Machine-learning estimates for known or invented materials (not calculations).

| formula | space group | case | theory | E$_{vac}$ − E$_{VBM}$ [eV] |
|---|---|---|---|---|
| monoclinic Sr$_4$Sn$_5$GeO$_{16}$ (111) surface | Cm, monoclinic | - | ML-DFT (r2SCAN) | 5.55 |
| monoclinic calcium magnesium nickel oxide (Ca$_3$MgNi$_2$O$_6$) | C2/m, monoclinic | (131) face | ML-DFT (r2SCAN) | 3.91 |
| trigonal rubidium gold sulfide (RbAu$_3$S$_2$) | P$\bar{3}$m1, trigonal | (0001) face | ML-r2SCAN+rVV10 | 4.00 |
| monoclinic antimony pentoxide (110) surface | C2/c, monoclinic | - | ML-DFT (r2SCAN) | 7.37 |
| wurtzite boron antimonide (10$\bar{1}$5) surface | - | - | ML-DFT (r2SCAN) | 4.70 |
| tetragonal Sr$_2$CoGe$_2$O$_7$ (100) surface | P$\bar{4}$2$_1$m, tetragonal | - | ML-r2SCAN+U | 5.40 |
| orthorhombic In$_5$As$_3$P$_2$ (110) surface | Cmc2$_1$, orthorhombic | - | ML-r2SCAN+rVV10 | 5.25 |
| BaMnSe2 | P21/c | (111) surface | ML-r2SCAN+rVV10 | 4.44 |
| tetragonal Cu$_2$BeSiTe$_4$ (001) surface | I$\bar{4}$2m, tetragonal | - | ML-r2SCAN+rVV10 | 4.50 |
| monoclinic Sr$_2$AlGeP (102) surface | P2$_1$/m, monoclinic | - | ML-r2SCAN+rVV10 | 3.33 |
| monoclinic strontium cobalt ruthenium oxide (Sr$_6$CoRu$_2$O$_{12}$) | C2/m, monoclinic | (11$\bar{1}$) face | ML-r2SCAN+U | 3.33 |
| monoclinic europium thorium titanium oxide (Eu$_4$ThTi$_2$O$_{12}$) | C2/m, monoclinic | (11$\bar{2}$) face | ML-DFT (r2SCAN) | 5.51 |
| tetragonal calcium strontium oxide (CaSr$_4$O$_5$) | I4/m, tetragonal | (001) face | ML-r2SCAN+U | 3.92 |
| orthorhombic Mg$_4$BAsSe$_4$ (010) surface | Cmc2$_1$, orthorhombic | - | ML-r2SCAN+rVV10 | 5.34 |
| monoclinic zinc gold tin sulfide (ZnAu$_2$SnS$_4$) | C2/m, monoclinic | (131) face | ML-DFT (r2SCAN) | 5.83 |
| rhombohedral BaSr$_7$Ga$_{12}$O$_{24}$Se$_2$ (11$\bar{2}$0) surface | R3m, rhombohedral | - | ML-DFT (r2SCAN) | 4.23 |
| trigonal CsLa$_2$SbTe$_2$ (10$\bar{1}$0) surface | P$\bar{3}$m1, trigonal | - | ML-r2SCAN+rVV10 | 3.88 |
| trigonal nickel zirconium bromide (NiZrBr$_6$) | P$\bar{3}$1c, trigonal | (0001) face | ML-r2SCAN+rVV10 | 7.12 |
| monoclinic Hf$_2$PSN (11$\bar{2}$) surface | C2/m, monoclinic | - | ML-DFT (r2SCAN) | 5.23 |
| trigonal NaLi$_3$TeO$_5$ (10$\bar{1}$2) surface | P$\bar{3}$1m, trigonal | - | ML-DFT (r2SCAN) | 5.59 |
| monoclinic Bi$_4$O$_7$Se (010) surface | P2$_1$/c, monoclinic | - | ML-r2SCAN+rVV10 | 5.39 |
| cubic Zn$_8$TeSe$_7$ (111) surface | F$\bar{4}$3m, cubic | - | ML-DFT (r2SCAN) | 5.68 |
| hexagonal Li$_2$SiN$_2$ (0001) surface | P6$_3$/mmc, hexagonal | - | ML-DFT (r2SCAN) | 2.97 |
| orthorhombic Na$_6$Ca$_3$Te$_4$S$_2$ (011) surface | Pnma, orthorhombic | - | ML-r2SCAN+rVV10 | 4.17 |
| cubic silver indium titanium selenide (Ag$_3$InTiSe$_4$) | P$\bar{4}$3m, cubic | (100) face | ML-r2SCAN+rVV10 | 5.07 |
| monoclinic strontium manganese zirconium nitride (SrMnZrN$_3$) | P2$_1$/m, monoclinic | (113) face | ML-DFT (r2SCAN) | 2.91 |
| monoclinic lead tin oxide (PbSnO$_2$) | P2$_1$/c, monoclinic | (100) face | ML-DFT (r2SCAN) | 4.89 |
| NaCuTe2 | P21/c | (100) surface | ML-r2SCAN+rVV10 | 3.85 |
| orthorhombic barium strontium tin oxide (BaSr$_{23}$Sn$_4$O$_{32}$) | Cmmm, orthorhombic | (101) face | ML-DFT (r2SCAN) | 3.90 |
| monoclinic yttrium indium molybdenum oxide (Y$_{12}$In$_3$MoO$_{28}$) | C2/m, monoclinic | (20$\bar{1}$) face | ML-DFT (r2SCAN) | 5.51 |
| CdZn3S4 | I-42m | (101) surface | ML-DFT (r2SCAN) | 6.29 |
| ZnZrN2 | Pna21 | (102) surface | ML-DFT (r2SCAN) | 4.02 |